trigonal Mg27Ni8O36Tc (space group P3, no. 143)
functional: ML-DFT-r2SCAN
effective mass of a hole (m*h): 22.3 m₀

triclinic C20H26O16Zn2 (space group P-1, no. 2)
functional: ML-r²SCAN+rVV10
formation energy: -0.66 eV/atom

Ti(0001) on MgF2(110) (rutile structure)
functional: ML-r²SCAN+rVV10 with HSE06 band edges
Ec − EF at the interface: 2.40 eV

cubic AsIn (space group F-43m, no. 216), Mg_{In} center
functional: ML-DFT-HSE06
remark: further charges may be stable
E(-/0) - E_VBM: 0.02 eV